Estimated by a model fitted to DFT

zinc-blende GaAs (space group F-43m), complex of an extra, interstitial F atom and a Li interstitial by ML-predicted HSE06 -> binding energy (positive if they attract) (Fermi level at the valence band's top) 0.11 eV
corundum (Al2O3), complex of calcium at an aluminum site and an extra, interstitial chlorine atom by surrogate HSE06 -> binding energy (positive if they attract) (Ca_Al(-1) + Cl_i(+1) → Ca_Al–Cl_i(0)) 1.05 eV
monoclinic HfO2 (space group P21/c), interstitial N next to interstitial N by ML-estimated HSE06 -> binding energy at E_F = mid-gap 1.32 eV
Si2N2O (space group Cmc21), Ga substituting for Si as a nearest neighbour of a vacancy on the N sublattice by ML-HSE06 -> binding energy for Ga_Si(-1) + v_N(-1) → Ga_Si–v_N(-2) -0.2 eV
2H-WSe2 (space group P63/mmc), complex of a Cl atom occupying a Se site and substitutional Ti on the W sublattice by estimated HSE06 -> binding energy for all-neutral constituents 2.07 eV
GeO2, interstitial Se with charge +1, α-quartz by ML-estimated r2SCAN -> long-range migration barrier 0.9 eV
HfZrO4 (space group Pc), single Be atom replacing Hf with the Ti-on-Hf substitution as its nearest neighbour, an ordered alloy by surrogate HSE06 -> energy released by the reaction Be_Hf(+1) + Ti_Hf(+1) → Be_Hf–Ti_Hf(+2) 0.39 eV
zircon-type ZrSiO4, Sn on Zr's site next to a vacancy of Si by ML-predicted HSE06 -> binding energy for all-neutral constituents 0.32 eV
CuAu-I ordered InGaAs2, Hf on In's site next to interstitial F, an ordered alloy by estimated HSE06 -> binding energy for E_F pinned at the valence band's top 0.34 eV
wurtzite AlN (space group P63mc), Ca_Al-Cd_Al complex by ML-predicted HSE06 -> binding energy for E_F pinned at mid-gap -0.57 eV
InGaZnO4 (space group P2/m), substitutional tin on the indium sublattice beside indium in place of one gallium atom, an ordered alloy by surrogate HSE06 -> binding energy for E_F pinned at mid-gap -0.01 eV
monoclinic ZrO2, B_Zr-N_O pair by estimated HSE06 -> binding energy of the complex formed via B_Zr(-1) + N_O(+4) → B_Zr–N_O(+3) 3.6 eV